Estimates, from a fitted model

Columns: ML-estimated thermal conductivity κ [W/mK]; ML-estimated atomic volume [Å³/atom]; ML-estimated enthalpy of formation [eV/atom]; ML-estimated shear modulus [GPa]
TmGePt: 15.6, 18.63, -1.1, 57
Cs₂GeP₂ [Ibam]: 1.29, 34.0, -0.52, 8.4
Zr2NiSe5: 2.09, 21.8, -1.2, 27.1
Ti0.31Hf0.69C: 32.7, 12.08, -1.0, 189
Er₂WS₅: 2.30, 20.2, -1.7, 40.3
Lu₄As₂O₉: 2.41, 14.10, -3.0, 45.5
La₂Ni₃As₃: 9.3, 18.26, -1.0, 45.9
VCuSi: 4.60, 12.95, -0.33, 82
LaNiP: 8.1, 19.24, -1.2, 45.7
Br₁₂Fe₃Ga: 1.18, 30.4, -0.79, 7.1
Cd₀.₆Sr₀.₄F₂: 1.95, 14.44, -3.1, 28.6
SmSeAgO: 1.60, 18.75, -2.1, 36.5
ZnGeSb₂: 7.4, 28.1, -0.08, 28.6
MgSnP2: 7.8, 24.7, -0.42, 28.4
Cu₃NbSb₃.₄₆Se₀.₅₄: 6.1, 22.2, -0.20, 32.2
Cu3As0.5Sb0.5Se4: 2.14, 22.0, -0.19, 23.2